Q: What does ML-DFT (r2SCAN) give for the (10-11) surface of Sr3C4O11 (R3) (from the bulk band edges)?
A: The ionization potential is 6.4 eV.